Output of a DFT surrogate:

ML-r2SCAN+rVV10 run on P63mc BeO(10-10) on P42/mnm SnO2(100) (remark: this method failed a lab check) finished: work of separation = 1.0 J/m²
ML-r2SCAN+rVV10 run on Fm-3m KF(100) on Fm-3m BaTe(100) (remark: this method failed a lab check) finished: work of separation = 0.3 J/m²
ML-r2SCAN+rVV10 run on P63/mmc Ti(10-11) on Pbca PdS2(001) (remark: this method failed a lab check) finished: work of separation = 4.0 J/m²
ML-r2SCAN+rVV10 run on Fm-3m Rh(100) on Pa-3 RuSe2(100) (remark: this method failed a lab check) finished: work of separation = 2.8 J/m²
ML-r2SCAN+rVV10 run on F-43m InP (110)/I4/mmm SrO2 (001) interface (remark: this method failed a lab check) finished: work of separation = 0.6 J/m²
ML-r2SCAN+rVV10 run on P6/mmm SrAg5 (11-21)/Fd-3m YNi2 (110) interface (remark: this method failed a lab check) finished: work of separation = 2.4 J/m²
ML-r2SCAN+rVV10 run on Pm-3m YMg (110)/Pm-3m AlIr (110) interface (remark: this method failed a lab check) finished: work of separation = 3.3 J/m²
ML-r2SCAN+rVV10 run on Fd-3m YNi2 (110)/C2/m AlWO4 (20-1) interface (remark: this method failed a lab check) finished: work of separation = 2.4 J/m²
ML-r2SCAN+rVV10 run on C2/m NbAs2 (20-1)/I4/mmm PbF4 (001) interface (remark: this method failed a lab check) finished: work of separation = 2.5 J/m²
ML-r2SCAN+rVV10 run on P-3m1 Pr2O3 (0001)/Pnnm RuAs2 (010) interface, coincidence cell 2 (remark: this method failed a lab check) finished: work of separation = 0.7 J/m²
ML-r2SCAN+rVV10 run on P-1 HfZrO4 (101) [baddeleyite (-101)]/I4122 CdAs2 (110) interface (remark: this method failed a lab check) finished: work of separation = 0.8 J/m²
ML-r2SCAN+rVV10 run on P63/mmc Hf2S(10-10) on C2/m Ti8Se3(001) (remark: this method failed a lab check) finished: work of separation = 2.7 J/m²
ML-r2SCAN+rVV10 run on P-3m1 Sb2Te(0001) on I-42d AgAlSe2(101) (remark: this method failed a lab check) finished: work of separation = 0.3 J/m²
ML-r2SCAN+rVV10 run on P21 HfZrO4(001) [ferroelectric hafnia (100)] on R3m MoS2(0001) (remark: this method failed a lab check) finished: work of separation = 0.4 J/m²
ML-r2SCAN+rVV10 run on R-3 MgTiO3(0001) on R-3m KDyS2(0001) (remark: this method failed a lab check) finished: work of separation = 0.9 J/m²
ML-r2SCAN+rVV10 run on Fm-3m Ag (111)/P-3m1 SrZn2P2 (0001) interface (remark: this method failed a lab check) finished: work of separation = 1.3 J/m²
ML-r2SCAN+rVV10 run on P-62m TaN(11-20) on Pnma FeB(210) (remark: this method failed a lab check) finished: work of separation = 2.4 J/m²
ML-r2SCAN+rVV10 run on Pnma Co2Si (001)/P-3m1 CaZn2P2 (0001) interface (remark: this method failed a lab check) finished: work of separation = 2.0 J/m²
ML-r2SCAN+rVV10 run on Fm-3m BaO (100)/R3m BaTiO3 (11-20) interface, coincidence cell 2 (remark: this method failed a lab check) finished: work of separation = 0.6 J/m²
ML-r2SCAN+rVV10 run on Cmcm BaPd (010)/Fm-3m NaF (100) interface (remark: this method failed a lab check) finished: work of separation = 0.3 J/m²
ML-r2SCAN+rVV10 run on P4/nmm NdOCl(001) on P4/nmm BiOI(001) (remark: this method failed a lab check) finished: work of separation = 0.3 J/m²
ML-r2SCAN+rVV10 run on R-3m NaYS2 (0001)/P-4m2 AlGaAs2 (112) [zincblende (110)] interface (remark: this method failed a lab check) finished: work of separation = 0.2 J/m²
ML-r2SCAN+rVV10 run on P63/mmc Re (10-11)/P31c Si3N4 (10-10) interface (remark: this method failed a lab check) finished: work of separation = 3.3 J/m²
ML-r2SCAN+rVV10 run on P63/mmc TaS2 (0001)/Pm-3m SrMnO3 (110) interface (remark: this method failed a lab check) finished: work of separation = 0.4 J/m²
ML-r2SCAN+rVV10 run on Cmcm ScGe2 (010)/I-42d CuPN2 (110) interface (remark: this method failed a lab check) finished: work of separation = 2.4 J/m²
ML-r2SCAN+rVV10 run on Pm-3m YZn (100)/Fm-3m CaO (100) interface (remark: this method failed a lab check) finished: work of separation = 1.0 J/m²
ML-r2SCAN+rVV10 run on P63/mmc BN(0001) on R-3m GaGeTe(0001) (remark: this method failed a lab check) finished: work of separation = 0.3 J/m²
ML-r2SCAN+rVV10 run on Cmcm CaTi2O4(001) on P4/nmm LaCuOSe(102) (remark: this method failed a lab check) finished: work of separation = 1.4 J/m²
ML-r2SCAN+rVV10 run on Fm-3m Na2O(110) on P4/nmm LaOCl(001) (remark: this method failed a lab check) finished: work of separation = 0.4 J/m²
ML-r2SCAN+rVV10 run on P6/mmm MgB2(10-11) on Pm-3n Nb3Sn(110), fit 3 (remark: this method failed a lab check) finished: work of separation = 3.9 J/m²
ML-r2SCAN+rVV10 run on P21/m ZrSe3 (001)/P42/mnm RuO2 (110) interface (remark: this method failed a lab check) finished: work of separation = 0.4 J/m²
ML-r2SCAN+rVV10 run on Pm-3m Ti3AlC (100)/Fm-3m Cs2TeCl6 (100) interface, coincidence cell 3 (remark: this method failed a lab check) finished: work of separation = 0.5 J/m²